Approximate values from a learned model (not simulated directly):

In2SnO5 [Cmcm], Cl on O's site | ML-r2SCAN with HSE06 band edges (remark: further charges may be stable) | transition level ε(0/+) measured from the VBM 2.86 eV
Ge22As46Te32 glass | ML-r2SCAN meta-GGA (remark: a learned potential made the glass) | DC dielectric constant 20.1
ZnAsSe [Pnma], arsenic monovacancy | ML-r2SCAN+rVV10 with HSE06 band edges (remark: further charges may be stable) | acceptor ionization energy (-/0) 0.52 eV
KVP2O7 [P21/c] | ML-r2SCAN+U | bulk modulus B 65 GPa
K7O2IBr2 [I4/mmm], (102) surface | ML-r2SCAN meta-GGA | ionisation energy 2.43 eV
NbSbO4 [I41md], neutral oxygen monovacancy, O-rich | ML-r2SCAN meta-GGA | ΔE_f 4.17 eV
Ga6CuSi32Ge18P6Pd [P-4m2] | ML-HSE06 hybrid DFT | estimated energy band gap 0.00 eV
scandium trialuminide [Pm-3m], neutral aluminum monovacancy, Al-rich | ML-r2SCAN meta-GGA | ΔE_f 1.62 eV
AgBe2GaS4 [I-42m] | ML-r2SCAN+rVV10 | electron band mass 0.46 m0
Cu(100) [Fm-3m] on Sr2PdO3(001) [Immm] | ML-r2SCAN+rVV10 (remark: this method failed a lab check) | W_sep 1.03 J/m²
interface of Zn0.3125Cd0.5Mg0.1875Se with HgxMg1−xSe (x = 0.125), pseudomorphic on InP(001) | ML-HSE06 with spin–orbit coupling (remark: this method failed a lab check) | conduction band lineup (Hg0.125Mg0.875Se measured from Zn0.3125Cd0.5Mg0.1875Se) 0.35 eV
Au(111) [Fm-3m]/Sb2Se3(100) [Pnma] contact | ML-r2SCAN+rVV10 with HSE06 band edges (remark: this method failed a lab check) | n-type Schottky barrier height 0.43 eV
V6Mo5Ir [Immm], (123) surface | ML-r2SCAN meta-GGA | work function φ 4.65 eV
C8H12CdN6O4S2 [P21/c] | ML-r2SCAN meta-GGA | ion-clamped dielectric constant (r²SCAN) 2.89
Ir5TaSc4 [P4/mmm], neutral tantalum monovacancy, Ta-rich | ML-r2SCAN meta-GGA | ΔE_f 1.26 eV
1L SnS2 on an Al(111) electrode | ML-r2SCAN+rVV10 with HSE06 band edges (remark: this method failed a lab check) | n-type Schottky barrier height 0.88 eV